Crystal  Symmetry  System  Functional  Predicted energy gap at the surface [eV]
(111) La4Hf3TiO14 surface  P1, triclinic  -  ML-DFT (r2SCAN)  3.26
(103) AgZn2GaTe4 surface  I-42m, tetragonal  -  ML-DFT (r2SCAN)  1.19
(001) Ca4MgS5 surface  Immm, orthorhombic  -  ML-DFT (r2SCAN)  2.89
Be2V2O7  P-1  (112) surface  ML-DFT (r2SCAN)  2.33